Estimated by a model fitted to DFT

La(111)/PtSi(210) interface by ML-estimated r2SCAN+rVV10 (remark: this method has passed no lab check, and failed one on pairs that react) => separation work 3.07 J m⁻²
film of CuS(0001) (P63/mmc) on CuGaS2(101) (I-42d) by ML-estimated r2SCAN+rVV10 (remark: this method failed a lab check: work of separation) => ideal work of separation (W_sep) 0.99 J m⁻²
film of TiGe2(111) (Fddd) on InGaAs2(100) (P-4m2) [zincblende (110)] by ML-estimated r2SCAN+rVV10 (remark: this method failed a lab check: work of separation) => ideal work of separation (W_sep) 0.96 J m⁻²
film of TiN(100) (Fm-3m) on Lu2Ti2O7(100) (Fd-3m) by ML-estimated r2SCAN+rVV10 (remark: this method failed a lab check: work of separation) => ideal work of separation (W_sep) 1.27 J m⁻²
film of Nb5B6(010) (Cmmm) on NaBr(110) (Fm-3m) by ML-estimated r2SCAN+rVV10 (remark: this method failed a lab check: work of separation) => ideal work of separation (W_sep) 0.82 J m⁻²
film of Ta2Se3(10-1) (P21/m) on Gd2BiO2(101) (I4/mmm) by ML-estimated r2SCAN+rVV10 => ideal work of separation (W_sep) 0.72 J m⁻²
film of CaTi2O4(001) (Cmcm) on CaO(100) (Fm-3m) by ML-estimated r2SCAN+rVV10 (remark: this method failed a lab check: work of separation) => ideal work of separation (W_sep) 0.93 J m⁻²
film of MnF2(101) (P42/mnm) on SrMg2Bi2(10-11) (P-3m1) by ML-estimated r2SCAN+rVV10 => ideal work of separation (W_sep) 0.8 J m⁻²
film of Ca4P2O(001) (I4/mmm) on ZrCoBi(100) (F-43m) by ML-estimated r2SCAN+rVV10 => ideal work of separation (W_sep) 1.73 J m⁻²
film of Co2MnSi(110) (Fm-3m) on LaSF(001) (P4/nmm) by ML-estimated r2SCAN+rVV10 (remark: this method failed a lab check: work of separation) => ideal work of separation (W_sep) 1.3 J m⁻²
Cmcm LaRh(001) on Pnma TiB(001) by ML-estimated r2SCAN+rVV10 => ideal work of separation (W_sep) 3.09 J m⁻²
In(101)/BaO-ended BaTiO3(001) interface by ML-estimated r2SCAN+rVV10 (remark: this method failed a lab check: a work of adhesion's change between two substrates) => separation work 0.49 J m⁻²
Cmcm Nb2B3(010) on I4/mcm KN3(100) by ML-estimated r2SCAN+rVV10 (remark: this method failed a lab check: work of separation) => ideal work of separation (W_sep) 1.2 J m⁻²
film of ZnS(10-10) (P63mc) on Tm2O2S(0001) (P-3m1) by ML-estimated r2SCAN+rVV10 => ideal work of separation (W_sep) 0.83 J m⁻²
film of Nb3Sn(110) (Pm-3n) on W(110) (Pm-3n) by ML-estimated r2SCAN+rVV10 => ideal work of separation (W_sep) 6.22 J m⁻²
film of Cr2AlC(0001) (P63/mmc) on InSe(0001) (R3m) by ML-estimated r2SCAN+rVV10 (remark: this method failed a lab check: work of separation) => ideal work of separation (W_sep) 1.81 J m⁻²
R-3m Bi(01-12) on P-31m Ta2N(0001) by ML-estimated r2SCAN+rVV10 => ideal work of separation (W_sep) 2.93 J m⁻²
film of Pt2Te3(0001) (R-3m) on Ba2ZnN2(101) (I4/mmm) by ML-estimated r2SCAN+rVV10 (remark: this method failed a lab check: work of separation) => ideal work of separation (W_sep) 0.5 J m⁻²
Rh(001)/TaSi2(0001) interface by ML-estimated r2SCAN+rVV10 (remark: this method has passed no lab check, and failed one on pairs that react) => separation work 5.5 J m⁻²
R-3m AgScO2(01-12) on Fm-3m SnTe(110) by ML-estimated r2SCAN+rVV10 => ideal work of separation (W_sep) 0.54 J m⁻²
film of Hf2Ge(112) (I4/mcm) on ZrRh3(111) (Pm-3m) by ML-estimated r2SCAN+rVV10 => ideal work of separation (W_sep) 4.5 J m⁻²
film of SrTl(110) (Pm-3m) on AlNbO4(001) (C2/m) by ML-estimated r2SCAN+rVV10 (remark: this method failed a lab check: work of separation) => ideal work of separation (W_sep) 0.76 J m⁻²
film of BaNbO3(111) (Pm-3m) on K3P(10-10) (P63/mmc) by ML-estimated r2SCAN+rVV10 (remark: this method failed a lab check: work of separation) => ideal work of separation (W_sep) 1.17 J m⁻²
Fd-3m MgCu2(111) on R-3m HgIn(11-20) by ML-estimated r2SCAN+rVV10 => ideal work of separation (W_sep) 2.03 J m⁻²
film of Bi(0001) (R-3m) on Sb2Se3(100) (Pnma) by ML-estimated r2SCAN+rVV10 (remark: this method failed a lab check: work of separation) => ideal work of separation (W_sep) 0.27 J m⁻²
film of Cu2HgGeS4(110) (I-42m) on K2Se(110) (Fm-3m) by ML-estimated r2SCAN+rVV10 => ideal work of separation (W_sep) 0.75 J m⁻²
film of HfB2(11-20) (P6/mmm) on BaSnO3(100) (Pm-3m) by ML-estimated r2SCAN+rVV10 (remark: this method failed a lab check: work of separation) => ideal work of separation (W_sep) 2.78 J m⁻²
I4/mcm Cr5B3(001) on R-3m NaInS2(10-14) by ML-estimated r2SCAN+rVV10 (remark: this method failed a lab check: work of separation) => ideal work of separation (W_sep) 2.91 J m⁻²
film of PtSn(10-10) (P63/mmc) on TiO2(112) (I41/amd) by ML-estimated r2SCAN+rVV10 (remark: this method failed a lab check: work of separation) => ideal work of separation (W_sep) 0.53 J m⁻²
film of MoTe2(001) (P21/m) on Ti5Al2C3(0001) (R-3m) by ML-estimated r2SCAN+rVV10 => ideal work of separation (W_sep) 2.29 J m⁻²
Pm-3m MgAg(100) on P-3m1 ZrSe2(0001) by ML-estimated r2SCAN+rVV10 (remark: this method failed a lab check: work of separation) => ideal work of separation (W_sep) 1.18 J m⁻²
film of ZrAl3(001) (I4/mmm) on AlInAs2(001) (P-4m2) [zincblende (100)] by ML-estimated r2SCAN+rVV10 (remark: this method failed a lab check: work of separation) => ideal work of separation (W_sep) 1.66 J m⁻²